Ta2FeNiSn2 in I-42d / ML-r2SCAN meta-GGA / estimated gap slope with log volume: -0.46 eV
Al3 Ba1 F4 in #123 / ML-r2SCAN meta-GGA / unscreened plasma energy of free electrons: 3.05 eV